ML-HSE06 predicts that Sc₁₆Ti₃Al₃NiGe (space group #1) has an estimated band gap of 0.00 eV.

ML-HSE06 gives SbOF3 (space group P212121) an estimated band gap of 4.32 eV.

ML-GW (G₀W₀@r²SCAN) predicts that La3ThO8 (space group P3221) has an estimated band gap of 5.57 eV.

ML-DD-r²SCANH with spin-orbit coupling gives MgZnSnO₄ (space group #91) an estimated band gap of 5.43 eV.

ML-QSGW gives Al2Cu2SnS6 (space group P-1) an estimated band gap of 2.26 eV.

ML-HSE06 predicts that CdDyAgSe₃ (space group #63) (remark: 4f levels left out) has an estimated band gap of 1.97 eV.

ML-HSE06 gives CaYAgTe₃ (space group #12) an estimated band gap of 0.98 eV.

ML-HSE06 gives Ba₄TeSI₂ (space group #111) an estimated band gap of 0.00 eV.

ML-HSE06 predicts that Zr2BaO5 (space group P21) has an estimated band gap of 4.90 eV.

ML-HSE06 predicts that CrVSe₂(SeH)₂ (space group #6) has an estimated band gap of 0.63 eV.

ML-G0W0 with spin-orbit coupling predicts that Ge₄S₅ (space group #63) has an estimated band gap of 1.64 eV.

ML-HSE06 predicts that LaCeI₄Br₂ (space group #5) has an estimated band gap of 3.83 eV.

ML-GW (G₀W₀@r²SCAN) gives SbP2H7C3O5 (space group C2/c) an estimated band gap of 7.29 eV.

ML-HSE06 gives K₄Ta₃Sb₂AsO₁₇ (space group #146) an estimated band gap of 4.14 eV.

ML-HSE06 gives CoZn₂GaS₄ (space group #8) an estimated band gap of 1.81 eV.

ML-HSE06 predicts that Hg₃CeO₂F₆ (space group #65) has an estimated band gap of 3.17 eV.

ML-HSE06 predicts that Cs10Cu15Se12O8 (space group C2/c) has an estimated band gap of 0.30 eV.

ML-HSE06 gives Y3CrN5 (space group P21/m) an estimated band gap of 1.84 eV.

ML-HSE06 predicts that Ni₃SnBi (space group #62) has an estimated band gap of 0.00 eV.

ML-HSE06 predicts that SrBeAs2 (space group Fmm2) has an estimated band gap of 0.00 eV.

ML-HSE06 gives Zn₂AlSbSe₂ (space group #21) an estimated band gap of 1.68 eV.

ML-HSE06 predicts that GdYScBO₆ (space group #2) has an estimated band gap of 6.23 eV.

ML-HSE06 predicts that Sc₆FeSbP (space group #161) has an estimated band gap of 0.00 eV.

ML-HSE06 predicts that NiV2(NH3)2O6 (space group Pnma) has an estimated band gap of 3.40 eV.